Estimates, from a fitted model

# ML-estimated highest phonon frequency [cm⁻¹]; ML-estimated atomic volume [Å³]; ML-estimated formation enthalpy [eV/atom]; ML-estimated thermal conductivity [W/mK]
La0.98MnBa0.02O3: 618 12.10 -3.0 7.8
B2Nb0.7488V0.0832: 878 9.05 -0.69 56
Fe₃La₃CsAs₆O₁₁: 722 17.26 -2.1 2.09
LaSi₂Au: 360 20.3 -0.69 17.2
KV10Te16: 270 24.6 -0.56 1.32
SbNO: 936 17.89 -0.48 5.9
KAlN₄H₈: 3403 10.06 -0.50 2.06
Mg₂As₁.₄₁V₀.₅₉O₇: 1018 12.00 -2.3 3.11
H₀.₀₅Li₀.₉₅Br: 275 20.8 -1.7 1.25
Li₂MgW₂O₈: 905 10.77 -2.5 2.46
SbMo: 257 19.52 -0.07 33.9
P1̄ CoS₃Au: 421 17.60 -0.32 4.25
CdSnN₂ (cadmium tin nitride): 647 15.05 0.06 29.4
CoTiP: 432 12.35 -1.1 11.1
Na0.5Li0.5La2MoO6: 769 12.92 -3.0 1.93
FeLiSi: 451 13.14 -0.29 7.2
V₁₆H₁₄FeN₆S₄: 1283 8.97 -0.64 10.3
FeTeO₄: 820 11.92 -1.4 5.00
KLi(NH2)2: 2972 10.62 -0.41 2.16
Pd₂Zr₂B: 519 15.69 -0.78 14.7
YbO₆: 1338 14.47 -1.2 1.99
GdSi2: 413 18.61 -0.61 24.0
R-3m Rb2NaInCl6: 302 28.1 -1.9 0.93
Pd₆Ti₂Ho₂Ca₂O₁₅: 702 11.91 -2.3 2.48